Surrogate-model predictions for materials that may not exist

ML-r2SCAN+rVV10 predicts that the (123) surface of Li2CuNbS4 (I-4) has an ionization potential of 5.6 eV.

ML-r2SCAN meta-GGA predicts that YFe14Co10Ge2B2 (Cmmm) has a ΔHf of -0.1 eV/atom.

ML-r2SCAN meta-GGA gives AgSi2Sb3 (P-3m1) an incompressibility of 64 GPa.

ML-r2SCAN+rVV10 with HSE06 band edges predicts that P6/mmm AlB2(10-12) on R-3m LaSb5O12(10-14) (remark: this method failed a lab check) has an n-type SBH of 1.1 eV.

ML-r2SCAN meta-GGA predicts that Ti4S (P2/c) has a resistivity ρ at 300 K of 146 μΩ cm.

ML-r2SCAN+rVV10 with HSE06 band edges gives a Si vacancy in Si (Cmce) (in the growth that favours it most) (remark: further charges may be stable) a defect formation energy with EF halfway between the VBM and CBM of 3.3 eV.

ML-r2SCAN meta-GGA gives ScZnGe (Pnma) a shear modulus μ of 55 GPa.

ML-r2SCAN meta-GGA predicts that SiO2/HfO2 (amorphous, oxide dipole layer with Lu/Ga = 75/25) (remark: a learned potential made the glass; this method failed a lab check; the HfO2 is largely crystalline) has a Vt shift of -0.17 V.